Machine-learning estimates, not calculations

Compound  Theory  Remark  Result
film of Al (110) [Fm-3m] on Tc (10-10) [P63/mmc]  ML-predicted r2SCAN+rVV10  -  interface separation energy 3.7 J m-2
I41/amd Mo2N(100) on I-42d MgGeP2(001)  ML-predicted r2SCAN+rVV10  this method failed a lab check: work of separation  interface separation energy 2.5 J m-2
Pm-3m SmRh(110) on Pnma IrGe(101)  ML-predicted r2SCAN+rVV10  -  interface separation energy 3 J m-2
film of NbN (10-12) [P-6m2] on V3B4 (001) [Immm]  ML-predicted r2SCAN+rVV10  -  interface separation energy 5.4 J m-2
film of TaN (11-20) [P-62m] on LaRh (010) [Cmcm]  ML-predicted r2SCAN+rVV10  -  interface separation energy 2.2 J m-2
film of ScB12 (110) [Fm-3m] on Ti5Si3 (10-10) [P63/mcm]  ML-predicted r2SCAN+rVV10  -  interface separation energy 5.4 J m-2
Pm-3m LaMg(100) on I4/mcm Mo2B(211)  ML-predicted r2SCAN+rVV10  -  interface separation energy 2.9 J m-2
film of PdCu3 (111) [Pm-3m] on ZnTe (111)A [F-43m]  ML-predicted r2SCAN+rVV10  this method failed a lab check: work of separation  interface separation energy 1.2 J m-2
film of HoTe (100) [Fm-3m] on TaC (100) [Fm-3m]  ML-predicted r2SCAN+rVV10  -  interface separation energy 1.3 J m-2
film of CuGaSe2 (101) [I-42d] on Na3AgO2 (110) [Ibam]  ML-predicted r2SCAN+rVV10  -  interface separation energy 1.7 J m-2
La(001) on Al2O3(01−12) (corundum structure)  ML-predicted r2SCAN+rVV10  this method failed a lab check: a work of adhesion's change between two substrates  work of interfacial separation per unit area 1.5 J m-2
I4/mcm Co2B(101) on Cmcm ScGe(010)  ML-predicted r2SCAN+rVV10  -  interface separation energy 3.4 J m-2
film of RuO2 (100) [P42/mnm] on CaSO4 (100) [Cmcm]  ML-predicted r2SCAN+rVV10  this method failed a lab check: work of separation  interface separation energy 0.4 J m-2
Fm-3m ZrO2(110) on Fm-3m NaI(110)  ML-predicted r2SCAN+rVV10  -  interface separation energy 0.7 J m-2
film of CuGaS2 (110) [I-42d] on Cu2SnS3 (010) [Cc]  ML-predicted r2SCAN+rVV10  -  interface separation energy 1.4 J m-2
P-62m TaN(10-10) on Pmmn TaNi3(001)  ML-predicted r2SCAN+rVV10  -  interface separation energy 4.3 J m-2
film of Na (111) [Im-3m] on K2S (111) [Fm-3m]  ML-predicted r2SCAN+rVV10  this method failed a lab check: work of separation  interface separation energy 0.3 J m-2
film of TaSe3 (10-1) [P21/m] on GdTaO4 (010) [P2/c]  ML-predicted r2SCAN+rVV10  this method failed a lab check: work of separation  interface separation energy 0.3 J m-2
film of Co2MnGe (110) [Fm-3m] on Sn (100) [I41/amd]  ML-predicted r2SCAN+rVV10  -  interface separation energy 2.3 J m-2
film of Re (0001) [P63/mmc] on Ga2O3 (01-12) [R-3c]  ML-predicted r2SCAN+rVV10  this method failed a lab check: work of separation  interface separation energy 2.5 J m-2
film of Ag3Sn (100) [Pmmn] on LaCuO2 (01-12) [R-3m]  ML-predicted r2SCAN+rVV10  this method failed a lab check: work of separation  interface separation energy 0.8 J m-2
film of Ta5Ge3 (110) [I4/mcm] on MoP (10-11) [P-6m2]  ML-predicted r2SCAN+rVV10  -  interface separation energy 4 J m-2
Zn (0001) deposited on Al2O3 (11−20) (corundum structure)  ML-predicted r2SCAN+rVV10  this method failed a lab check: a work of adhesion's change between two substrates  work of interfacial separation per unit area 0.7 J m-2
Pm-3m RbCaF3(110) on P-43m Cu3TaSe4(110)  ML-predicted r2SCAN+rVV10  -  interface separation energy 0.6 J m-2
film of ErAs (100) [Fm-3m] on ScB2 (10-11) [P6/mmm]  ML-predicted r2SCAN+rVV10  -  interface separation energy 1.7 J m-2
P4/mbm RbAlF4(100) on Pmc21 AlGaN2(110) [wurtzite (10-10)]  ML-predicted r2SCAN+rVV10  -  interface separation energy 1.2 J m-2
film of ScGe2 (021) [Cmcm] on LaGa2 (0001) [P6/mmm]  ML-predicted r2SCAN+rVV10  -  interface separation energy 2.5 J m-2
film of YSi (001) [Cmcm] on GeS (100) [Pnma]  ML-predicted r2SCAN+rVV10  this method failed a lab check: work of separation  interface separation energy 1 J m-2
film of LaMg2 (111) [Fd-3m] on TaB2 (0001) [P6/mmm]  ML-predicted r2SCAN+rVV10  -  interface separation energy 3.9 J m-2
Pm-3m HfRu(100) on F-43m AlAs(110)  ML-predicted r2SCAN+rVV10  this method failed a lab check: work of separation  interface separation energy 3.1 J m-2
film of CoSi2 (110) [Fm-3m] on Ti3O (10-10) [P-31c]  ML-predicted r2SCAN+rVV10  -  interface separation energy 3.6 J m-2
film of VIr3 (100) [Pm-3m] on Bi2Te3 (0001) [R-3m]  ML-predicted r2SCAN+rVV10  this method failed a lab check: work of separation  interface separation energy 2 J m-2